Bi3Lu on an amorphous HfO2 substrate, with 4.5 O/nm² at the interface | ML-DFT (r2SCAN) (remark: a learned potential made the glass; this method failed a lab check) | effective work function 4.2 eV
crystalline HfTiN2 on amorphous ZrO2 | ML-DFT (r2SCAN) (remark: a learned potential made the glass; this method failed a lab check) | effective work function 3.5 eV